These calculated values have been blurred a little, so none is exact.

The approximate HSE06 functional places the binding energy (positive if they attract) (Al_Zr(0) + Sc_Hf(0) → Al_Zr–Sc_Hf(0)) for a Sc–Al defect pair (Sc_{Hf}–Al_{Zr}) in HZO (Pc, alloy with ordered site occupancy) (remark: the host may rearrange around Al_Zr–Sc_Hf(0); Al_Zr–Sc_Hf can rearrange into a lower defect) at 0.83 eV.
Entry for a vacancy–N defect pair (Va_{O}–N_{O}) in HZO (Pc, alloy with ordered site occupancy) (remark: the host may rearrange around N_O–v_O(+7); N_O–v_O(+7) may not be converged; the host may rearrange around N_O(+5); N_O(+5) may not be converged; a level of N_O–v_O may be missing): approximate PBE0 binding energy (positive if they attract) (N_O(+5) + v_O(+2) → N_O–v_O(+7)) = about -0.2 eV.
With exchange and correlation described by approximate r2SCAN, the binding energy (positive if they attract) (N_O(+4) + v_Zn(-1) → N_O–v_Zn(+3)) for N on O's site next to a vacancy of Zn in InGaZnO4 (P2/m, an ordered alloy) (remark: N_O–v_Zn(+3) can rearrange into a lower defect; the host may rearrange around N_O–v_Zn(+3); N_O–v_Zn can rearrange into a lower defect; N_O(+4) may not be converged) is about 5.00 eV.
The binding energy (positive if they attract) (Al_Zr(0) + Hf_Zr(0) → Al_Zr–Hf_Zr(0)) for a Hf–Al defect pair (Hf_{Zr}–Al_{Zr}) in monoclinic zirconia (P21/c), according to approximate PBE0, is about -0.3 eV.
In this work, the binding energy (positive if they attract) (Fermi level at the host's own trapped hole's level) for Sr on Zr's site next to interstitial H in monoclinic ZrO2 (P21/c) (remark: the host may rearrange around Sr_Zr–H_i(+2); a lower state of Sr_Zr–H_i(+2) may be missing; the host may rearrange around Sr_Zr(+2)) at the approximate HSE06 level is 0.23 eV.
Within approximate HSE06, the binding energy (positive if they attract) (Fermi level at the valence band's top) for Sc on Ga's site next to interstitial Li in wurtzite GaN (P63mc) comes to -0.2 eV.
With exchange and correlation described by approximate HSE06, the binding energy (positive if they attract) (Fermi level at mid-gap) for a Sb–Nb defect pair (Sb_{Sn}–Nb_{Sn}) in tetragonal rutile tin dioxide is about -0.62 eV.
Q: What is the approximate PBE0 binding energy (positive if they attract) (Ga_Zr(+1) + Y_Zr(-1) → Ga_Zr–Y_Zr(0)) for Ga on Zr's site next to Y on Zr's site in monoclinic ZrO2 (P21/c) (remark: the host may rearrange around Ga_Zr–Y_Zr(0); the host may rearrange around Ga_Zr(+1))? A: about 1.82 eV.
For the binding energy (positive if they attract) (Mg_Si(-2) + Ti_Si(0) → Mg_Si–Ti_Si(-2)) for a Ti–Mg defect pair (Ti_{Si}–Mg_{Si}) in 4H-silicon carbide, the approximate HSE06 value is about 0.33 eV.
When a vacancy of O next to interstitial H in cubic Y2O3 (Ia-3) is treated with approximate HSE06, the binding energy (positive if they attract) (v_O(0) + H_i(-1) → v_O–H_i(-1)) is 0.2 eV.
Applied to a vacancy–Mg defect pair (Va_{O}–Mg_{Al}) in rhombohedral perovskite lanthanum aluminate, approximate PBE0 gives the binding energy (positive if they attract) (Mg_Al(-1) + v_O(+1) → Mg_Al–v_O(0)) as 0.2 eV.
At the approximate r2SCAN level, the binding energy (positive if they attract) (H_i(+1) + H_i(+1) → H_i–H_i(+2)) for interstitial H next to interstitial H in HfZrO4 (Pc, an ordered alloy) is about 0.33 eV.
When an In–Al defect pair (In_{Ga}–Al_{Ga}) in β-gallium oxide (C2/m) is treated with approximate PBE0, the binding energy (positive if they attract) (Al_Ga(0) + In_Ga(0) → Al_Ga–In_Ga(0)) is -0.1 eV.
For a H–Al defect pair (H_{i}–Al_{Si}) in hafnon (hafnium silicate), we find the approximate HSE06 binding energy (positive if they attract) (Al_Si(-1) + H_i(+1) → Al_Si–H_i(0)) to be 1.00 eV.
This section concerns a Ca–C defect pair (Ca_{Al}–C_{O}) in α-alumina (R-3c) (remark: the host may rearrange around C_O–Ca_Al(+3); C_O(+4) may not be converged), whose binding energy (positive if they attract) (C_O(+4) + Ca_Al(-1) → C_O–Ca_Al(+3)) in approximate HSE06 is 2.67 eV.
For a system consisting of a vacancy–P defect pair (Va_{Ge}–P_{Ge}) in germanium-I, the approximate HSE06 binding energy (positive if they attract) (Fermi level at mid-gap) is about 1.3 eV.
Using approximate HSE06, we find that the binding energy (positive if they attract) (As_Si(+1) + O_i(-1) → As_Si–O_i(0)) for an O–As defect pair (O_{i}–As_{Si}) in α-quartz silica is 2.33 eV.
Modelling N on O's site next to a vacancy of O in alpha-quartz GeO2 (P3121) (remark: N_O–v_O(+1) has rearranged away from the named sites) with approximate HSE06, one finds that the binding energy (positive if they attract) (N_O(0) + v_O(+1) → N_O–v_O(+1)) is 2.94 eV.
